According to ML-r²SCAN, tetragonal Cs2O12P4Pb in No. 82 (T = 300 K) has a phonon thermal conductivity of 0.6 W/(m·K).
At the ML-r2SCAN+rVV10 level, BaMgTiMn3F13 in P21/c shows a highest LO phonon frequency at Γ of 600 1/cm.